# A fitted model's guesses for possibly hypothetical materials

With ML-r²SCAN, we obtain for K3TlF6 (R-3) a density-of-states mass of conduction electrons of 0.92 mₑ.
With ML-r2SCAN+rVV10, we obtain for Tb6PtI10 (P-1) a density-of-states mass of conduction electrons of 1.63 mₑ.
Calculations on Na3CdH5 (I4/mcm) with ML-r²SCAN yield a density-of-states mass of conduction electrons of 1.18 mₑ.
Calculations on KBaVS4 (P21/m) with ML-r2SCAN+rVV10 yield a density-of-states mass of conduction electrons of 2.7 mₑ.
With ML-r2SCAN+U+rVV10, we obtain for ScFeXeOF7 (P3121) a density-of-states mass of conduction electrons of 12.0 mₑ.
Calculations on LiBa2CuP2 (P-6m2) with ML-r²SCAN yield a density-of-states mass of conduction electrons of 1.88 mₑ.
With ML-r²SCAN, we obtain for Fr2TeOF4 (Cmcm) a density-of-states mass of conduction electrons of 3.1 mₑ.
With ML-r²SCAN, we obtain for La2As7O14 (P1) a density-of-states mass of conduction electrons of 9.9 mₑ.